Learned estimates of DFT results for known or invented materials

Compound & Symmetry & Case & Theory & Remark & Result \\
\hline
O6 Po1 Ti2 & Pbcn, no. 60 & - & ML-r2SCAN+U+rVV10 & - & incompressibility 173 GPa \\
Fe7 P2 Sb4 Ti1 & P4/mmm, no. 123 & - & ML-r2SCAN, quasi-harmonic to first order & - & mean linear thermal expansion coefficient at 300 K from r2SCAN 14.0 10⁻⁶/K \\
Pnma Sb$_{2}$Se$_{3}$ (100) on top of Pnnm RuP$_{2}$ (101) & - & - & ML-r2SCAN+rVV10 & this method failed a lab check & work of separation 0.95 J/m² \\
CaAu$_{5}$/ZnO (000-1) Schottky contact & - & - & ML-r2SCAN with HSE06 band edges & this method failed a lab check & electron Schottky barrier 0.13 eV \\
R-3c AlF$_{3}$ (10-14) on top of I4/mcm Cr$_{5}$B$_{3}$ (101) & - & - & ML-r2SCAN+rVV10 & this method failed a lab check & work of separation 1.55 J/m² \\
Mn3Nb5TeRu3 & P4/mmm & - & ML-r²SCAN & - & incompressibility 159 GPa \\
AlMo in contact with amorphous Al$_{2}$O$_{3}$, interfacial oxygen 2 nm⁻² & - & - & ML-r²SCAN & a learned potential made the glass & work of separation with slabs frozen at the interface geometry 2.00 J/m² \\
Ca16Al7CoRh7WO40 & P-1 & Y on O's site, in the growth that favours it most & ML-r2SCAN with HSE06 band edges & further charges may be stable & defect formation energy E^f for a mid-gap Fermi level 6.66 eV \\
(0001)-oriented Ag2 Ba1 Te2 surface & P-3m1, no. 164 & - & ML-r2SCAN+rVV10 & - & ionisation energy 5.18 eV \\
amorphous carbon-hydrogen (52 at.% C and 48 at.% H, 1.435 g/cc) & - & - & ML-r2SCAN+rVV10 & a learned potential made the glass & energy of formation 0.06 eV/atom \\
C$_{5}$H$_{4}$AgF$_{3}$N$_{2}$O$_{3}$S & C2/c, no. 15 & - & ML-HSE06 & - & predicted E$_{g}$ 3.87 eV \\
amorphous Ge60P6Se16Te18 & - & - & ML-r2SCAN+rVV10 & a learned potential made the glass & elastic modulus (E) 42.7 GPa \\
Li3PO4 & Pmn21 & neutral O vacancy, O-rich & ML-r²SCAN & - & E$_{f}$ 5.58 eV \\
NaGaSi$_{3}$O$_{8}$ feldspar & - & - & ML-r²SCAN & - & optical permittivity ε$_{opt}$ 2.42 \\
P6$_{3}$/mmc MoS$_{2}$ (0001)/Fd-3m C (100) & - & - & ML-r2SCAN+rVV10 with HSE06 band edges & - & valence band discontinuity ΔE$_{v}$ (positive if higher in the film) 0.89 eV \\
Ga4 La3 Pd4 & Immm, no. 71 & - & ML-r²SCAN & - & predicted E$_{g}$ 0.00 eV \\
Ta$_{3}$Au in contact with amorphous HfO$_{2}$ & - & - & ML-r²SCAN & a learned potential made the glass; this method failed a lab check & eWF 3.84 eV \\
single-layer WSSe (Se side down) in contact with Al (110) & - & - & ML-r2SCAN+rVV10 & - & unrelaxed interfacial cleavage energy 0.48 J/m² \\
Tl6CdGe7S18 & R3 & - & ML-r2SCAN+rVV10 & - & modulus of rigidity (G) 10.3 GPa \\
Zr$_{2}$Si/AlN (0001) Schottky contact & - & - & ML-r2SCAN with HSE06 band edges & this method failed a lab check & electron Schottky barrier 2.48 eV \\
Cd1 Cl7 Hg1 Na2 Tl1 & I4/m, no. 87 & - & ML-r2SCAN+rVV10 & - & conduction-band effective mass 0.99 mₑ \\
Al1 Pt2 Ru3 Te1 & R3m, no. 160 & - & ML-r2SCAN+rVV10 & - & predicted E$_{g}$ 0.00 eV \\
LaGd7Fe8Ge8 & Pmmm & - & ML-PBEsol & - & bulk resistivity at room temperature 113 uOhm cm \\
Al/H-terminated diamond (110) Schottky contact & - & - & ML-r2SCAN with HSE06 band edges & this method failed a lab check & electron Schottky barrier 4.91 eV \\